Approximate values from a learned model for possibly hypothetical materials.

## Cd₃SiO₅ in #129, N_O, in the growth that favours it most
ML-r2SCAN with HSE06 band edges results
remark: further charges may be stable
defect formation energy E^f for a mid-gap Fermi level: 3.39 eV